Estimated by a model fitted to DFT

film of P6/mmm NbB2 (0001) on P21/c MoO2 (10-1); ML-predicted r2SCAN+rVV10; work of separation 3.7 J/m2
Fm-3m Co2MnAl(100) on P42/mnm FeF2(001); ML-predicted r2SCAN+rVV10 (remark: this method failed a lab check: work of separation); work of separation 2.1 J/m2
film of Cmce Ga (111) on R-3c GaF3 (10-14); ML-predicted r2SCAN+rVV10 (remark: this method failed a lab check: work of separation); work of separation 0.7 J/m2
Pnma Co2Si(100) on Pm-3m Na3OCl(100); ML-predicted r2SCAN+rVV10 (remark: this method failed a lab check: work of separation); work of separation 2.1 J/m2
film of P-3m1 ZrTe2 (0001) on P21/m TaSe3 (10-2); ML-predicted r2SCAN+rVV10; work of separation 0.2 J/m2
P63/mmc PdTe(10-10) on P63/mmc Mg(0001); ML-predicted r2SCAN+rVV10; work of separation 1.4 J/m2
film of P63/mmc Ti (0001) on Pm-3m CoGa (111); ML-predicted r2SCAN+rVV10; work of separation 5.2 J/m2
Fd-3m TiW(110) [bcc (110)] on P63/mmc Mg(10-10); ML-predicted r2SCAN+rVV10; work of separation 2.3 J/m2